Machine-learning estimates, not calculations

cubic MgSe2(110)/cubic CdTe(110) stack | ML-estimated r²SCAN+rVV10 | work of separation W_sep: 0.8 J/m²
L12 NbRh3(111)/cubic SrF2(111) stack | ML-estimated r²SCAN+rVV10 (remark: this method failed a lab check: work of separation) | work of separation W_sep: 0.75 J/m²
P-43n Ag3PO4(100) on Pm-3m BaZrO3(100) | ML-estimated r²SCAN+rVV10 | work of separation W_sep: 1.6 J/m²
hexagonal Ta4AlC3(0001)/tetragonal Co2B(110) stack | ML-estimated r²SCAN+rVV10 | work of separation W_sep: 5.27 J/m²
C15 PrMg2(100)/bcc Na(100) stack | ML-estimated r²SCAN+rVV10 | work of separation W_sep: 0.89 J/m²
tetragonal Ta4N5(001)/cubic PbSe(100) stack | ML-estimated r²SCAN+rVV10 (remark: this method failed a lab check: work of separation) | work of separation W_sep: 1.13 J/m²
La(001)/SiC(10−10) (4H structure) interface | ML-estimated r²SCAN+rVV10 (remark: this method failed its lab check) | work of separation W_sep: 3.25 J/m²
orthorhombic Pd7Se4(100)/cubic RbCl(100) stack | ML-estimated r²SCAN+rVV10 (remark: this method failed a lab check: work of separation) | work of separation W_sep: 0.5 J/m²
orthorhombic Nb2C(201)/hexagonal GaS(0001) stack | ML-estimated r²SCAN+rVV10 (remark: this method failed a lab check: work of separation) | work of separation W_sep: 1.37 J/m²
Rh(111)/ReB2(11−20) (rhenium diboride structure) interface | ML-estimated r²SCAN+rVV10 (remark: this method has passed no lab check, and failed one on pairs that react) | work of separation W_sep: 5.24 J/m²
hexagonal V2AlC(0001)/spinel ZnCr2O4(111) stack | ML-estimated r²SCAN+rVV10 (remark: this method failed a lab check: work of separation) | work of separation W_sep: 2.94 J/m²
C49 ZrSi2(021)/PuBr3-type DyCl3(001) stack | ML-estimated r²SCAN+rVV10 (remark: this method failed a lab check: work of separation) | work of separation W_sep: 0.34 J/m²